Estimated by a model fitted to DFT

With ML-estimated HSE06, we obtain for the beryllium-sodium pair (Be_i–Na_Hf) in monoclinic HfO2 (remark: shallow levels aren't counted) a (+2/+1) CTL above the VBM of 0.31 eV.